Predictions of a model fitted to DFT for materials that may not exist (not simulated directly)

At the ML-DFT-r2SCAN level, Pt2Pd2Hf (P4/mbm) shows a reflectance at a wavelength of 550 nm of 55 %.